Pm-3m ScPt(111) on I41/amd BaCu2O2(100); ML-r2SCAN+rVV10 with HSE06 band edges (remark: this method failed a lab check); barrier height Φ<sub>Bn</sub>: 0.57 eV
P-Ti<sub>3</sub>AlC(111)/cubic CaCl<sub>2</sub>(111) contact; ML-r2SCAN+rVV10 with HSE06 band edges (remark: this method failed a lab check); barrier height Φ<sub>Bn</sub>: 1.94 eV
P42/mnm RuO2(101) on Pmna PdP2O6(010); ML-r2SCAN+rVV10 with HSE06 band edges (remark: this method failed a lab check); barrier height Φ<sub>Bn</sub>: 2.03 eV
tetragonal TiAl(110)/cubic C(111) contact, fit 2; ML-r2SCAN+rVV10 with HSE06 band edges (remark: this method failed a lab check); barrier height Φ<sub>Bn</sub>: 4.19 eV